Surrogate-model predictions (not first-principles results)

compound & theory & remark & hole barrier from the first layer into the second [eV] \\
\hline
YInO3/Ba0.5Pb0.5Hf0.75Ti0.25O3 interface, (001) orientation, at the in-plane lattice constant of K0.5Na0.5TaO3 & an ML model of a dielectric-dependent hybrid + SOC & this method failed a lab check & -0.48 \\
PbHf0.5Sn0.5O3/KNbO3 on PbHf0.25Sn0.75O3(001) & an ML model of a dielectric-dependent hybrid + SOC & this method failed a lab check & 0.39 \\
AgTa0.25Sb0.75O3/AgNbO3 on BiAl0.75Sc0.25O3(001) & an ML model of a dielectric-dependent hybrid + SOC & this method failed a lab check & -0.47 \\
SrSnO3/CaSnO3 interface, (001) orientation, at the in-plane lattice constant of KTaO3 & an ML model of a dielectric-dependent hybrid + SOC & this method failed a lab check & 0.06 \\
β-Al0.5Ga1.5O3/β-Al1.25Sc0.75O3 interface, (010) orientation, at the in-plane lattice constant of β-Al1.5In0.5O3 & an ML model of a dielectric-dependent hybrid + SOC & this method failed a lab check & 0.15 \\
KTa0.75Nb0.25O3/SrSnO3 interface, (001) orientation, at the in-plane lattice constant of SrTiO3 & an ML model of a dielectric-dependent hybrid + SOC & this method failed a lab check & 0.47 \\
β-Al0.25In0.5Ga1.25O3/β-Al0.75Ga1.25O3 interface, (010) orientation, at the in-plane lattice constant of β-Ga2O3 & an ML model of a dielectric-dependent hybrid + SOC & this method failed a lab check & 0.12 \\
PbHfO3/PbZr0.5Sn0.5O3 interface, (001) orientation, at the in-plane lattice constant of KNbO3 & an ML model of a dielectric-dependent hybrid + SOC & this method failed a lab check & 0.15 \\
β-AlGaO3/β-Al1.5Ga0.5O3 interface, (010) orientation, at the in-plane lattice constant of β-Ga2O3 & an ML model of a dielectric-dependent hybrid + SOC & this method failed a lab check & 0.13 \\
LaAlO3/K0.5Ag0.5SbO3 interface, (001) orientation, at the in-plane lattice constant of LaScO3 & an ML model of a dielectric-dependent hybrid + SOC & this method failed a lab check & -0.38 \\
K0.5Ag0.5NbO3/SrZrO3 interface, (001) orientation, at the in-plane lattice constant of SrTiO3 & an ML model of a dielectric-dependent hybrid + SOC & this method failed a lab check & 0.87 \\
NaNbO3/Y0.5Bi0.5GaO3 interface, (001) orientation, at the in-plane lattice constant of La0.5Y0.5AlO3 & an ML model of a dielectric-dependent hybrid + SOC & this method failed a lab check & -1.20 \\
LaInO3/KNb0.5Sb0.5O3 interface, (001) orientation, at the in-plane lattice constant of LaScO3 & an ML model of a dielectric-dependent hybrid + SOC & this method failed a lab check & 0.33 \\
β-Al1.25Ga0.75O3/β-Al0.75In0.25GaO3 interface, (010) orientation, at the in-plane lattice constant of β-Al0.75In0.5Ga0.75O3 & an ML model of a dielectric-dependent hybrid + SOC & this method failed a lab check & -0.07 \\
YLuO3/BiAl0.5Ga0.5O3 on PbHfO3(001) & an ML model of a dielectric-dependent hybrid + SOC & this method failed a lab check & -0.26 \\
SrSnO3/Ba0.5Sr0.5ZrO3 interface, (001) orientation, at the in-plane lattice constant of Ba0.5Sr0.5Hf0.75Sn0.25O3 & an ML model of a dielectric-dependent hybrid + SOC & this method failed a lab check & -0.15 \\
SrZrO3/LaAl0.5Ga0.5O3 on Ba0.5Pb0.5TiO3(001) & an ML model of a dielectric-dependent hybrid + SOC & this method failed a lab check & -0.53 \\
K0.5Na0.5NbO3/CaHfO3 interface, (001) orientation, at the in-plane lattice constant of KSbO3 & an ML model of a dielectric-dependent hybrid + SOC & this method failed a lab check & 0.43 \\
SrZr0.25Ti0.75O3/NaTa0.75Nb0.25O3 interface, (001) orientation, at the in-plane lattice constant of SrTiO3 & an ML model of a dielectric-dependent hybrid + SOC & this method failed a lab check & 0.27 \\
PbSnO3/CaHfO3 interface, (001) orientation, at the in-plane lattice constant of PbTiO3 & an ML model of a dielectric-dependent hybrid + SOC & this method failed a lab check & 0.80 \\
PbZrO3/Ba0.5Pb0.5Zr0.5Sn0.5O3 interface, (001) orientation, at the in-plane lattice constant of NdScO3 & an ML model of a dielectric-dependent hybrid + SOC & this method failed a lab check & 0.64 \\
NaTaO3/KNbO3 interface, (001) orientation, at the in-plane lattice constant of LaGaO3 & an ML model of a dielectric-dependent hybrid + SOC & this method failed a lab check & -0.33 \\
NaSbO3/K0.5Ag0.5Ta0.75Nb0.25O3 interface, (001) orientation, at the in-plane lattice constant of PbTiO3 & an ML model of a dielectric-dependent hybrid + SOC & this method failed a lab check & -0.94 \\
β-Al0.25Ga1.75O3/β-Al1.25In0.25Ga0.5O3 on β-AlIn0.25Ga0.75O3(−201) & an ML model of a dielectric-dependent hybrid + SOC & this method failed a lab check & 0.08 \\
SrZr0.75Sn0.25O3/Ba0.5Ca0.5HfO3 interface, (001) orientation, at the in-plane lattice constant of KNbO3 & an ML model of a dielectric-dependent hybrid + SOC & this method failed a lab check & -0.11 \\
β-AlIn0.5Ga0.5O3/β-Al1.5Ga0.5O3 on β-AlGaO3(−201) & an ML model of a dielectric-dependent hybrid + SOC & this method failed a lab check & 0.73 \\
Ba0.5Pb0.5SnO3/PbHfO3 on Ba0.5Pb0.5SnO3(001) & an ML model of a dielectric-dependent hybrid + SOC & this method failed a lab check & -0.83 \\
NaNb0.75Sb0.25O3/PbTiO3 interface, (001) orientation, at the in-plane lattice constant of SrTiO3 & an ML model of a dielectric-dependent hybrid + SOC & this method failed a lab check & -1.49 \\
Ba0.5Ca0.5HfO3/Ca0.5Pb0.5SnO3 on KTaO3(001) & an ML model of a dielectric-dependent hybrid + SOC & this method failed a lab check & -1.16 \\
YGa0.25Sc0.75O3/BaTi0.25Ge0.75O3 interface, (001) orientation, at the in-plane lattice constant of La0.5Bi0.5Al0.5Sc0.5O3 & an ML model of a dielectric-dependent hybrid + SOC & this method failed a lab check & -0.03 \\
BiScO3/SrHfO3 interface, (001) orientation, at the in-plane lattice constant of PbSn0.5Ti0.5O3 & an ML model of a dielectric-dependent hybrid + SOC & this method failed a lab check & 1.23 \\
β-Al0.75In0.25GaO3/β-Al0.5In0.25Ga1.25O3 interface, (010) orientation, at the in-plane lattice constant of β-In0.25Ga1.75O3 & an ML model of a dielectric-dependent hybrid + SOC & this method failed a lab check & -0.08 \\